According to ML-r2SCAN, La3Rh2PtPd3 (P-62m, No. 189) has a Pugh's ratio B/G of 3.48.
According to ML-r2SCAN, Hf2ZnAl (I4/mmm) has a Pugh's ratio B/G of 2.28.
At the ML-r2SCAN+U level, CaTaWO6 (P42nm) shows a Pugh's ratio B/G of 2.25.
According to ML-r2SCAN, CuZnP (P63mc, No. 186) has a Pugh's ratio B/G of 2.53.
At the ML-r2SCAN level, GdIrPd (P-62m) shows a Pugh's ratio B/G of 3.06.
According to ML-r2SCAN+rVV10, C3H3CsN2O3Fe (P21/c, No. 14) has a Pugh's ratio B/G of 2.58.
According to ML-r2SCAN+rVV10, Ga2H24C14N12O7 (P-1, No. 2) has a Pugh's ratio B/G of 2.35.
According to ML-r2SCAN+U, YFe2O5 (Cmcm, No. 63) has a Pugh's ratio B/G of 2.67.